Within ML-r²SCAN, a (10-10)-oriented surface of SrAg₂Pb₃ (P6/mmm) is found to have an adsorption energy of H by r2SCAN of 0.08 eV. A (001)-oriented surface of Li₄Ir₇Cd (P-1) was studied in ML-BEEF-vdW, on RPBE's structures, where its adsorption energy of HCOO by BEEF-vdW equals -2.03 eV. CoCu₃ (Cmmm) was studied in ML-r²SCAN, where its bulk modulus equals 170 GPa. Within ML-r2SCAN+rVV10, P42/mnm SnO2(100) on P4/mmm BaNb4O6(001) (remark: this method failed a lab check) is found to have a work of separation of 1.66 J/m².